compound; method; remark; work of separation [J/m²]
P212121 BaSiO3(001) on Fm-3m HfO2(111); ML-r²SCAN+rVV10; this method failed a lab check; 0.87
tetragonal GeO2(110) on top of tetragonal BaHfN2(001); ML-r²SCAN+rVV10; this method failed a lab check; 0.86
cubic Li2AgSb(110) on top of fluorite CaF2(110); ML-r²SCAN+rVV10; this method failed a lab check; 0.75
δ-Ni2Si(101) on top of monoclinic As2Se3(010); ML-r²SCAN+rVV10; this method failed a lab check; 1.35
cubic RbCl(100) on top of cubic SrN2O6(111); ML-r²SCAN+rVV10; this method failed a lab check; 0.20
tetragonal Ba2TiSi2O8(100) on top of tetragonal ZnSnP2(110); ML-r²SCAN+rVV10; this method failed a lab check; 0.92
hexagonal C(0001) on top of orthorhombic SrCaSi(100); ML-r²SCAN+rVV10; this method failed a lab check; 0.55
tetragonal Ta2B(101) on top of cubic CdTe(100); ML-r²SCAN+rVV10; this method failed a lab check; 2.18
orthorhombic Zr3AlN(010) on top of orthorhombic Ag2O3(010); ML-r²SCAN+rVV10; this method failed a lab check; 6.96
fcc Rh(100) on top of rhombohedral MoS2(0001); ML-r²SCAN+rVV10; this method failed a lab check; 1.82
cubic InP(100) on top of TiAs2S6(100) [Fdd2]; ML-r²SCAN+rVV10; this method failed a lab check; 0.76
orthorhombic ScSi(111) on top of hexagonal MoS2(0001); ML-r²SCAN+rVV10; this method failed a lab check; 0.58
cubic ZrN(100) on top of rhombohedral LaAlO3(10-14); ML-r²SCAN+rVV10; this method failed a lab check; 1.54
cubic FeRh(110) on top of monoclinic Sr2Ru3O10(100); ML-r²SCAN+rVV10; this method failed a lab check; 2.15
trigonal Ti2O(0001) on top of cubic TiC(100); ML-r²SCAN+rVV10; this method failed a lab check; 4.23
P6222 NbGe2(0001) on Fm-3m AgBr(100); ML-r²SCAN+rVV10; this method failed a lab check; 1.19